Predictions of a model fitted to DFT for materials that may not exist.

ML-r2SCAN meta-GGA run on CaSi4SnP2 in P4/mmm finished: heat of formation = -0.22 eV/atom
ML-r2SCAN meta-GGA run on B2Co3Hf in P6/mmm, #191 finished: heat of formation = -0.48 eV/atom
ML-r2SCAN+rVV10 run on Ga3P4 in Cm finished: heat of formation = -0.32 eV/atom
ML-r2SCAN meta-GGA run on MgO20Ti11 in Cm, #8 finished: heat of formation = -3.24 eV/atom
ML-r2SCAN meta-GGA run on Al3Au4Ca2Ni in P-4m2, #115 finished: heat of formation = -0.58 eV/atom
ML-r2SCAN meta-GGA run on Mg2Cu2In in P4/mbm finished: heat of formation = -0.08 eV/atom
ML-r2SCAN+rVV10 run on Ga3La4Sb8Y in Cc, #9 finished: heat of formation = -0.96 eV/atom
ML-r2SCAN+U run on YF3 in R-3c finished: heat of formation = -3.92 eV/atom